# Neural-network predictions for real and hypothetical materials

| Crystal | Symmetry | Case | Functional | Remark | Result |
|---|---|---|---|---|---|
| CuBe2InTe4 | I-42m | interstitial H | an ML model of the study of a defect (r2SCAN, against HSE06's band edges) | further charges may be stable | defect's formation energy in mid-gap, under the growth that favours it 1.8 eV |
| Mo₄O₁₆P₂Sr | #121 | Nb_Mo defect | ML-DD-RSH-CAM | further charges may be stable | transition level above valence band (0/-1) 3.1 eV |
| scandium zirconate | #1 | - | ML-DFT (r2SCAN) | - | mean electron mass 5 m_e |
| silver metagermanate | #148 | - | ML-hybrid DFT (HSE06) | - | predicted band gap 1.3 eV |
| β-AlIn0.25Ga0.75O3/β-Al1.25In0.5Ga0.25O3 on β-Al1.25In0.25Ga0.5O3(001) | - | - | an ML model of a dielectric-dependent hybrid + spin-orbit coupling | this method failed a lab check | electron barrier from the first layer into the second -0.1 eV |
| As₂Cl₃PSr₆ | #12 | - | ML-r2SCAN+rVV10 | - | hole mass 2.8 m_e |
| Ru(0001) on CeO2(110) (fluorite structure) | - | - | ML-r2SCAN+rVV10 | this method failed a lab check | work of separation 1.8 J/m² |
| NiSn(SO4)2 | C2/m | - | ML-r2SCAN+U | - | shear modulus 34 GPa |
| O₁₀Sc₂TlVZr₂ | #227 | - | ML-DFT (r2SCAN) | - | electronic permittivity 5.7 |
| ScGeH3CO3 | R-3 | Ge and Sc on each other's sites, charge: 0 | ML-DFT (r2SCAN) | - | energy to exchange two nearby atoms 2.7 eV |
| GaAlSb2 | R3m | Zn on Al's site | ML-DD-RSH-CAM | further charges may be stable | transition level above valence band (+1/0) 0.0 eV |
| EuIn₄Pd | #63 | - | ML-DFT (r2SCAN) | - | plasma frequency 4.0 eV |